Estimates, from a fitted model

# ML-estimated bulk modulus B [gigapascals]; ML-estimated melting temperature [K]; ML-estimated enthalpy of formation [eV/atom]
NaScLa6Mo3O20 is 100 1760 -3.11
Zr3GeSi2 is 140 2412 -0.98
Au2Sc4Mn is 90 1409 -0.56
BeEr2O4 is 150 2272 -3.66
ClH4NO6V4 is 80 1286 -1.80
P3AuN (Pm-3m) is 71 1029 -0.03
Y0.92Sm0.08Pd2O4 is 180 1727 -1.85
KInGe2O6 is 78 1618 -2.02
Ga0.1Sn0.9 (Cmcm) is 50 459 -0.05
Ni3TeF10 is 53 1000 -2.12
YbAl0.06B3.94 is 180 2534 -0.54
AlKTe2 is 20 1122 -0.96
BH2 (Fm-3m) is 7.8 254 0.03
Fe3O2 is 140 1479 -1.07
NiH2SeO5 is 54 843 -1.04
Ir0.94Re0.06 is 360 2622 -0.01
Sc2Ge3SbBrO9 is 80 1459 -2.34
PtFeO2 is 220 1748 -1.09
SnBi2Zn is 46 561 0.01
RbYb7Mo6O23 is 180 1891 -2.84
NdLi3Cl6 is 30 808 -2.34
ZnGe4Au2C4 is 57 924 0.44
V2MgRb2As2O12 (P21/c) is 54 1131 -2.16
CaSb1.3P0.7 is 40 1187 -0.76